{"formula": "amorphous Al61Sr31Si8 oxide", "xc": "ML-r2SCAN meta-GGA", "remark": "a learned potential made the glass", "energy of formation [eV/atom]": -3.18}
{"formula": "largely disordered AlBe on amorphous Al2O3", "xc": "ML-r2SCAN meta-GGA", "remark": "a learned potential made the glass; this method failed a lab check", "effective metal work function [eV]": 3.68}
{"formula": "BiAs3Se6", "sg": "P21/m", "case": "interstitial As", "xc": "ML-r2SCAN with HSE06 band edges", "remark": "further charges may be stable", "(+/0) thermodynamic transition level above the valence band edge [eV]": 0.91}
{"formula": "a-SiO2/a-HfO2 (oxide layer: 50% Ac + 50% V)", "xc": "ML-r2SCAN meta-GGA", "remark": "a learned potential made the glass; this method failed a lab check; the HfO2 is largely crystalline", "threshold voltage shift [V]": -0.407}
{"formula": "SrNbIn2CoIO11", "sg": "#2", "case": "yttrium substitutional on strontium (Y_Sr), under the most favorable growth conditions for the defect", "xc": "ML-r2SCAN with HSE06 band edges", "remark": "further charges may be stable", "defect formation enthalpy with the Fermi energy at midgap [eV]": 0.67}
{"formula": "amorphous Ta0.6Al0.4O1.8N0.2 on GaSb", "xc": "ML-r2SCAN with hybrid band edges", "remark": "a learned potential made the glass; this method failed a lab check", "electron injection barrier [eV]": 1.50}
{"formula": "Lu2V2O7", "sg": "#1", "case": "300 K", "xc": "ML-r2SCAN+U", "κ_lat without phonon-isotope scattering [W/m·K]": 4.1}
{"formula": "junction between BaSnxTi1−xO3 (x = 0.25) and KTaxNb1−xO3 (x = 0.75) grown on LaAl0.75Sc0.25O3(001)", "xc": "an ML model of a dielectric-dependent hybrid + SOC", "remark": "this method failed a lab check", "electron barrier from BaSn0.25Ti0.75O3 into KTa0.75Nb0.25O3 [eV]": -0.18}
{"formula": "MnMo3Se2O6", "sg": "#15", "xc": "ML-HSE06 hybrid DFT", "ε_∞": 7.42}
{"formula": "Y4TeS2", "sg": "R-3m", "case": "neutral Y vacancy, Y-rich", "xc": "ML-r2SCAN meta-GGA", "formation energy E_f [eV]": 1.34}
{"formula": "Mn4P7SeO16", "sg": "#141", "xc": "ML-r2SCAN+U", "m_h* [m_0]": 10.6}
{"formula": "tetragonal BaTiO3(100)/Cu2ZnSnS4(100) junction", "xc": "ML-r2SCAN+rVV10 with HSE06 band edges", "hole barrier from BaTiO3 into Cu2ZnSnS4 [eV]": -0.53}
{"formula": "PbMnOsO6", "sg": "P4mm", "xc": "ML-r2SCAN+U", "unscreened plasma frequency [eV]": 1.40}
{"formula": "Sc2SnO(130) surface", "sg": "#63", "xc": "ML-r2SCAN meta-GGA", "work function φ [eV]": 3.70}
{"formula": "Ba2As6O11", "sg": "P1", "xc": "ML-HSE06 hybrid DFT", "predicted E_gap [eV]": 4.44}
{"formula": "SrMg9Ga2(101) surface", "sg": "#141", "xc": "ML-r2SCAN meta-GGA", "work function φ [eV]": 3.45}
{"formula": "amorphous Ho0.9Si0.1O1.55 on 4H-SiC", "xc": "ML-r2SCAN with hybrid band edges", "remark": "a learned potential made the glass; this method failed a lab check; 4f levels left out", "electron injection barrier [eV]": 0.27}
{"formula": "Ti3Rh5 on Si(111), with segregated Pt", "xc": "ML-r2SCAN with HSE06 band edges", "remark": "this method failed a lab check", "Schottky barrier Φ_n [eV]": 0.66}
{"formula": "C6H10CoN2O8", "sg": "#15", "xc": "ML-r2SCAN+U", "predicted E_gap [eV]": 2.92}
{"formula": "CaBiVO5", "sg": "#2", "xc": "ML-r2SCAN+U", "shear modulus G [GPa]": 28.7}
{"formula": "LaRh3SnSi", "sg": "#63", "xc": "ML-r2SCAN meta-GGA", "unscreened plasma frequency [eV]": 3.11}
{"formula": "Ni3Se2", "sg": "R32", "xc": "ML-r2SCAN meta-GGA", "intrinsic resistivity at 300 K [uOhm cm]": 16.1}
{"formula": "C18H20N2", "sg": "#14", "xc": "ML-r2SCAN+rVV10", "m_h* [m_0]": 6.1}
{"formula": "Nb2VSe6", "sg": "#2", "xc": "ML-HSE06 hybrid DFT", "predicted E_gap [eV]": 0.15}
{"formula": "Na4CuAuP2(20-1) surface", "sg": "#12", "xc": "ML-r2SCAN meta-GGA", "γ_surf [J/m2]": 0.41}
{"formula": "amorphous As31Al36Se33", "xc": "ML-r2SCAN+rVV10", "remark": "a learned potential made the glass", "mass density (ρ) [g/cm³]": 4.09}
{"formula": "CaAg2O2(001) surface", "sg": "#90", "case": "from the bulk band edges", "xc": "ML-HSE06 hybrid DFT", "E_vac − E_VBM [eV]": 5.09}
{"formula": "K2SrNp2O7", "sg": "#139", "case": "tin substitutional on potassium (Sn_K)", "xc": "ML-r2SCAN with HSE06 band edges", "remark": "further charges may be stable", "(+/0) thermodynamic transition level above the valence band edge [eV]": 2.03}
{"formula": "BaAcFe2O5", "sg": "P4/mmm", "xc": "ML-r2SCAN meta-GGA", "predicted E_gap [eV]": 0.00}
{"formula": "amorphous SiSrMgON (28.7 at.% Si, 5.3 at.% Sr, 3.8 at.% Mg, 53.5 at.% O and 8.7 at.% N)", "xc": "ML-r2SCAN meta-GGA", "remark": "a learned potential made the glass", "energy of formation [eV/atom]": -2.69}
{"formula": "Sr5Hf5Ti2Co4Ir4", "sg": "C2", "xc": "ML-r2SCAN meta-GGA", "unscreened plasma frequency ω_p from the r²SCAN functional [eV]": 2.06}
{"formula": "NbPtSi/CdSe(0001) contact", "xc": "ML-r2SCAN meta-GGA", "γ_int [J/m2]": 1.10}